Rough figures, taken from calculations and perturbed at random.

Property: ΔEc (Si0.46875Ge0.53125 relative to Si0.21875Ge0.78125); system: the Si0.21875Ge0.78125–Si0.46875Ge0.53125 heterointerface, pseudomorphic on Si0.25Ge0.75(001); approximate HSE06 + spin-orbit coupling value: about -0.36 eV.
The ΔEc (Al0.375Ga0.625P0.6875Sb0.3125 relative to GaAs0.5P0.5) for GaAs0.5P0.5/Al0.375Ga0.625P0.6875Sb0.3125 on GaAs0.5P0.5(001), according to approximate HSE06 + spin-orbit coupling, is about -0.27 eV.
With approximate HSE06 + spin-orbit coupling, the ΔEc (Si0.375Ge0.625 relative to Si0.9375Sn0.0625) for the Si0.9375Sn0.0625–Si0.375Ge0.625 heterointerface, pseudomorphic on Si0.5Ge0.5(001) is 0.80 eV.
Method: approximate dielectric-dependent hybrid + spin-orbit coupling; property: ΔEc (CaHfO3 relative to K0.5Na0.5TaO3); structure: the K0.5Na0.5TaO3–CaHfO3 heterointerface, pseudomorphic on SrTiO3(001) (remark: this method failed a lab check: barrier for electrons); value: 2.78 eV.
Turning to the AlP0.125Sb0.875–GaSb heterointerface, pseudomorphic on InAs(110), the approximate HSE06 + spin-orbit coupling ΔEc (GaSb relative to AlP0.125Sb0.875) amounts to about -0.19 eV.
The approximate HSE06 + spin-orbit coupling prediction for the ΔEc (In0.875Al0.125As relative to InP) of the InP–In0.875Al0.125As heterointerface, pseudomorphic on InP(110) is -0.24 eV.
We consider the In0.4375Ga0.5625As0.75P0.25–In0.9375Al0.0625As0.6875P0.3125 heterointerface, pseudomorphic on InP(001), for which the approximate HSE06 + spin-orbit coupling ΔEc (In0.9375Al0.0625As0.6875P0.3125 relative to In0.4375Ga0.5625As0.75P0.25) is -0.15 eV.
At the approximate HSE06 + spin-orbit coupling level, the ΔEc (Si relative to Si0.59375Ge0.40625) for the Si0.59375Ge0.40625–Si heterointerface, pseudomorphic on Si(110) is about -0.1 eV.
Based on approximate HSE06 + spin-orbit coupling, the ΔEc (Al0.375Ga0.625As0.5P0.5 relative to GaAs0.875P0.125) for the GaAs0.875P0.125–Al0.375Ga0.625As0.5P0.5 heterointerface, pseudomorphic on GaAs(001) is estimated at 0.32 eV.
